{"compound": "amorphous Nb79Lu21 oxynitride with 42% N", "method": "ML-r²SCAN+rVV10", "remark": "a learned potential made the glass", "Young's modulus (Y) [GPa]": 124}
{"compound": "amorphous Si65Mg35 oxynitride with 19% N", "method": "ML-r²SCAN+rVV10", "remark": "a learned potential made the glass", "Young's modulus (Y) [GPa]": 111}